Surrogate-model predictions

{"formula": "L10 NbIr (100)/tetragonal Y2BiO2 (101) junction", "xc": "ML-estimated r²SCAN+rVV10", "work per unit area to separate the interface into two free surfaces [J/m^2]": 2.26}
{"formula": "Tl (0001)/tungsten carbide-structured TaN (10−10) stack", "xc": "ML-estimated r²SCAN+rVV10", "remark": "this method has passed no lab check, and failed one on pairs that react", "reversible work per unit area to separate the interface into two free surfaces [J/m^2]": 1.03}
{"formula": "tetragonal CuInSe2 (101)/hexagonal InGaO3 (0001) junction", "xc": "ML-estimated r²SCAN+rVV10", "work per unit area to separate the interface into two free surfaces [J/m^2]": 0.95}
{"formula": "zinc-blende AlSb (111)B/trigonal Mg4Ta2O9 (0001) junction", "xc": "ML-estimated r²SCAN+rVV10", "work per unit area to separate the interface into two free surfaces [J/m^2]": 1.45}
{"formula": "P4/nmm BaHCl(001) on Fm-3m PbSe(111)", "xc": "ML-estimated r²SCAN+rVV10", "work per unit area to separate the interface into two free surfaces [J/m^2]": 0.19}
{"formula": "trigonal Li2CeN2 (0001)/orthorhombic Rb2PtS2 (011) junction", "xc": "ML-estimated r²SCAN+rVV10", "work per unit area to separate the interface into two free surfaces [J/m^2]": 0.48}
{"formula": "CsCl-type NdCd (110)/rhombohedral LaAlO3 (11-20) junction", "xc": "ML-estimated r²SCAN+rVV10", "remark": "this method failed a lab check: work of separation", "work per unit area to separate the interface into two free surfaces [J/m^2]": 1.79}
{"formula": "triclinic Te3SeO8 (001)/monoclinic Sr2B2O5 (001) junction", "xc": "ML-estimated r²SCAN+rVV10", "work per unit area to separate the interface into two free surfaces [J/m^2]": 0.4}
{"formula": "rhombohedral MoB2 (10-14)/tetragonal AgLaOS (001) junction", "xc": "ML-estimated r²SCAN+rVV10", "remark": "this method failed a lab check: work of separation", "work per unit area to separate the interface into two free surfaces [J/m^2]": 1.58}
{"formula": "rock-salt HoN (100)/zinc-blende BeTe (110) junction", "xc": "ML-estimated r²SCAN+rVV10", "work per unit area to separate the interface into two free surfaces [J/m^2]": 0.55}
{"formula": "CuPd(110) on CaMoO4(001) (scheelite structure)", "xc": "ML-estimated r²SCAN+rVV10", "remark": "this method failed a lab check: a work of adhesion's change between two substrates", "reversible work per unit area to separate the interface into two free surfaces [J/m^2]": 0.74}
{"formula": "Pmmn Cu3Ge(100) on Fd-3m ZrW2(110)", "xc": "ML-estimated r²SCAN+rVV10", "work per unit area to separate the interface into two free surfaces [J/m^2]": 4.1}
{"formula": "hexagonal Ru (0001)/trigonal PtS2 (0001) junction", "xc": "ML-estimated r²SCAN+rVV10", "remark": "this method failed a lab check: work of separation", "work per unit area to separate the interface into two free surfaces [J/m^2]": 2.04}
{"formula": "rhombohedral NiCl2 (0001)/cubic Cu3VS4 (110) junction", "xc": "ML-estimated r²SCAN+rVV10", "work per unit area to separate the interface into two free surfaces [J/m^2]": 0.27}
{"formula": "cubic K2O (110)/rhombohedral KYS2 (10-14) junction", "xc": "ML-estimated r²SCAN+rVV10", "work per unit area to separate the interface into two free surfaces [J/m^2]": 0.81}
{"formula": "cubic CaSe (100)/hexagonal Li3As (10-11) junction", "xc": "ML-estimated r²SCAN+rVV10", "work per unit area to separate the interface into two free surfaces [J/m^2]": 0.82}